Values estimated by a neural network (not simulated directly).

compound  method  remark  φBn [eV]
P4/mbm Ta3B2(100) on R3m GeTe(11-20)  ML-r2SCAN+rVV10 with HSE06 band edges  this method failed a lab check  0.6
P-6m2 WC(10-10) on I-42d AgGaS2(110), fit 4  ML-r2SCAN+rVV10 with HSE06 band edges  this method failed a lab check  0.6
cubic YH2 (111) on top of cubic Cu3NbS4 (110)  ML-r2SCAN+rVV10 with HSE06 band edges  this method failed a lab check  0.6
cubic Mo (110) on top of tetragonal K2PtCl4 (111)  ML-r2SCAN+rVV10 with HSE06 band edges  this method failed a lab check  0.8
tetragonal YSi2 (001) on top of HfO2 (100) [Pca2_1]  ML-r2SCAN+rVV10 with HSE06 band edges  this method failed a lab check  1.6
hexagonal C (0001) on top of cubic YNiSb (110)  ML-r2SCAN+rVV10 with HSE06 band edges  this method failed a lab check  0.3
cubic TmAu (100) on top of orthorhombic Zn2PN3 (100)  ML-r2SCAN+rVV10 with HSE06 band edges  this method failed a lab check; 4f levels left out  1.7
orthorhombic Cu3Al (100) on top of tetragonal Ba3In2O6 (001)  ML-r2SCAN+rVV10 with HSE06 band edges  this method failed a lab check  -0.3
orthorhombic TiGe2 (111) on top of orthorhombic RuGa2 (010)  ML-r2SCAN+rVV10 with HSE06 band edges  this method failed a lab check  0.7
cubic Ag (100) on top of cubic KH (110), coincidence cell 4  ML-r2SCAN+rVV10 with HSE06 band edges  this method failed a lab check  1.2
cubic MgAg (110) on top of orthorhombic InGaN2 (010) [wurtzite (10-10)]  ML-r2SCAN+rVV10 with HSE06 band edges  this method failed a lab check  0.2
orthorhombic ZrSi2 (021) on top of orthorhombic Rh2O3 (001)  ML-r2SCAN+rVV10 with HSE06 band edges  this method failed a lab check  0.9